Estimates for ideal, clean interfaces

surrogate r2SCAN+rVV10 run on F-43m GaAs(110) on Pnnm FeSe2(010) finished: ideal work of separation (W_sep) = 0.6 J/m^2
surrogate r2SCAN+rVV10 run on Y2BiO2(001) deposited on Bi4Se3(0001) finished: ideal work of separation (W_sep) = 2.6 J/m^2
surrogate r2SCAN+rVV10 run on TiB2(10-12) deposited on NiSi(111) finished: ideal work of separation (W_sep) = 4.2 J/m^2
surrogate r2SCAN+rVV10 run on P6222 NbGe2(0001) on Pmmn Cu3Al(021) finished: ideal work of separation (W_sep) = 3 J/m^2
surrogate r2SCAN+rVV10 run on LaScO3(100) deposited on perovskite CaSnO3(001) finished: ideal work of separation (W_sep) = 2.9 J/m^2
surrogate r2SCAN+rVV10 run on P42/nmc Nb4O5(201) on R-3m TlErS2(0001) (remark: this method failed a lab check: work of separation) finished: ideal work of separation (W_sep) = 0.5 J/m^2
surrogate r2SCAN+rVV10 run on Mg(10-10) deposited on PdCu3(111) finished: ideal work of separation (W_sep) = 2.5 J/m^2
surrogate r2SCAN+rVV10 run on P4/nmm ZrS(001) on Fd-3m Fe3O4(100) finished: ideal work of separation (W_sep) = 1 J/m^2
surrogate r2SCAN+rVV10 run on Fd-3m ZrW2(111) on C2/m MgV2O6(001) (remark: this method failed a lab check: work of separation) finished: ideal work of separation (W_sep) = 3.5 J/m^2
surrogate r2SCAN+rVV10 run on Ti(0001) deposited on Al-terminated Ti2AlN(0001) (remark: this method has passed no lab check, and failed one on pairs that react) finished: separation work = 3.9 J/m^2
surrogate r2SCAN+rVV10 run on ScB2(0001) deposited on ZrN(100) finished: ideal work of separation (W_sep) = 3.5 J/m^2
surrogate r2SCAN+rVV10 run on Ir(111) on CdF2(111) (fluorite structure) (remark: this method failed a lab check: a work of adhesion's change between two substrates) finished: separation work = 0.8 J/m^2